These calculated values have been blurred a little, so none is exact

approximate r2SCAN gives Pd_i in charge state 0 in wurtzite GaN a migration barrier (within the (0 0 1) plane) of 0.78 eV.
approximate HSE06 predicts that a complex of a Ge atom occupying a Si site and Mg in place of one Si atom in β-Si3N4 (P63/m) (remark: Ge_Si–Mg_Si(-4) has rearranged away from the named sites; some electrons of Ge_Si–Mg_Si(-4) may be the host's own; Ge_Si–Mg_Si(-4) may not be converged) has a fixed-charge binding energy for Ge_Si(-2) + Mg_Si(-2) → Ge_Si–Mg_Si(-4) of -1.36 eV.